Predictions of a model fitted to DFT for real and hypothetical materials (not calculations).

[ML-r²SCAN+rVV10] Ba2Sr2Br6O (I-42m): energy of formation = -2.62 eV/atom
[ML-r²SCAN+rVV10 with HSE06 band edges] cubic Cs2TeCl6(110)/cubic ScAuSn(110) interface: valence offset (film less substrate) = -2.67 eV
[ML-HSE06 + SOC] GaAs0.5625Sb0.4375/CdSe0.6875Te0.3125 on GaAs(001) (remark: this method failed a lab check): hole barrier from the first layer into the second = 0.63 eV
[an ML model of the study of adsorption in HSE06+D4 (starting from r²SCAN's structures)] Hf5Au4(112) surface (I4/mmm): adsorption energy of Cl by HSE06+D4 = -2.98 eV
[ML-r²SCAN+rVV10] Sn3MgTe2 (Immm): bulk modulus = 48.5 GPa
[ML-r²SCAN+rVV10 with HSE06 band edges] monolayer PtSe2 on RuAl(110) (remark: this method failed a lab check): electron barrier = 1.11 eV
[ML-DFT-r2SCAN] ZrPbGe2 (P4/nmm), (111) surface: work function = 4.14 eV
[ML-r²SCAN with HSE06 band edges] CuSCN (P63mc), interstitial H (remark: further charges may be stable): transition level above valence band (0/-1) = 1.10 eV
[ML-DFT-r2SCAN] Cu6Ga2Pb (C2/m): energy of formation = 0.03 eV/atom
[ML-DFT-HSE06] CaO2P4(001) surface (Fddd), from the bulk band edges: ionization energy = 5.19 eV
[ML-r²SCAN+rVV10] LiAgCl2 (I-42d): energy of formation = -1.36 eV/atom
[ML-r²SCAN+rVV10] amorphous Si0.62Al0.2Zr0.11Mg0.07O1.83 (remark: a learned potential made the glass): density = 2.74 g/cm³
[ML-r²SCAN+rVV10 with HSE06 band edges] Pd(111) on a ThO2(111) (fluorite type) substrate: electron barrier = 3.15 eV
[ML-DFT-HSE06] C3H18N9O8Ta (Pc), (010) surface, from the bulk band edges: ionization energy = 7.37 eV
[ML-r²SCAN+rVV10 with HSE06 band edges] orthorhombic YAlO3(001)/tetragonal SnO2(100) interface, fit 2: valence offset (film less substrate) = -0.21 eV
[ML-r²SCAN with HSE06 band edges] NpO(SO4) (C2/c), N on O's site (remark: further charges may be stable): transition level above valence band (0/-1) = 1.83 eV